# Machine-learning estimates (not simulated directly)

Ta2O5 in Cm, W on Ta's site by ML-r²SCAN with HSE06 band edges (remark: further charges may be stable) -> trap level Et − Ev (+1/0) 3.57 eV
rhombohedral Mg₂O₆Sn₂ in R3̄, No. 148, N_{O} by ML-r²SCAN+rVV10 with HSE06 band edges (remark: further charges may be stable) -> trap level Et − Ev (+1/0) 1.45 eV
cubic Bi₄Ge₃O₁₂ (BGO) in I4̄3d, No. 220, Pb_{Bi} by ML-HSE06 (remark: further charges may be stable) -> trap level Et − Ev (+1/0) 1.07 eV
spinel magnesium orthogermanate, F_{O} by ML-r²SCAN with HSE06 band edges (remark: further charges may be stable) -> trap level Et − Ev (+1/0) 4.13 eV
Ba3SrHf4N8 in P4/nmm, Mg on N's site by ML-HSE06 (remark: further charges may be stable) -> trap level Et − Ev (+1/0) 1.80 eV
antifluorite diberyllium carbide, N_{C} by ML-HSE06 (remark: further charges may be stable) -> trap level Et − Ev (+1/0) 1.88 eV
monoclinic CdMg₅S₆ in C2/m, No. 12, F_{S} by ML-r²SCAN with HSE06 band edges (remark: further charges may be stable) -> trap level Et − Ev (+1/0) 2.98 eV
orthorhombic RbOH·H₂O in Cmc2₁, No. 36, N_{O} by ML-r²SCAN with HSE06 band edges (remark: further charges may be stable) -> trap level Et − Ev (+1/0) 1.63 eV
Pb3GeO5 in P21, Pr on Pb's site by ML-r²SCAN with HSE06 band edges (remark: further charges may be stable; 4f levels left out) -> trap level Et − Ev (+1/0) 3.20 eV
cubic ordered Mg₀.₇₅Zn₀.₂₅O in Pm3̄m, No. 221, N_{O} by ML-HSE06 (remark: further charges may be stable) -> trap level Et − Ev (+1/0) 0.55 eV
monoclinic ScSe₃Tl₃ in P2₁/m, No. 11, Se_{Tl} by ML-DD-RSH-CAM (remark: further charges may be stable) -> trap level Et − Ev (+1/0) 0.17 eV
hexagonal AsBeInMgTe₂ in P6₃mc, No. 186, V_{As} by ML-HSE06 (remark: further charges may be stable) -> trap level Et − Ev (+1/0) 0.70 eV